Estimates, from a fitted model

ML-estimated hardness H [GPa]:
Co2Sb3V4Tl9O21 2.7
HfTaCoC3 16
Cu5IrSc2B [Fm-3m] 7.1
Ag3Ge 3.0
Y(WSi)2 10
La1.99Ho1.01NbO7 6.9
CoDy3C4 12
FeEu6 0.43
MoCo2P4 10
Fe2.01Gd0.126Nb0.15Y0.714 [Fd-3m] 6.2
CuH2 2.7
GePd2 [Pnma] 3.0
Y2Pt17 2.4
B18Co13K33Os34 4.5
Ti1.08Nb0.9Ce0.1Cr3.92 9
YOI 3.2